Estimated by a model fitted to DFT

compound	functional	remark	work of separation [J/m²]
hexagonal MgB2(0001)/rhombohedral KYS2(0001) stack	surrogate r2SCAN+rVV10	this method failed a lab check: work of separation	0.6
rhombohedral CaUO4(01-12)/cubic MgS(100) stack	surrogate r2SCAN+rVV10	-	0.6
face-centered cubic Rh(111)/monoclinic MoTe2(001) stack	surrogate r2SCAN+rVV10	-	1.8
rhombohedral CaPtF6(01-12)/rhombohedral CuInO2(01-12) stack	surrogate r2SCAN+rVV10	-	0.7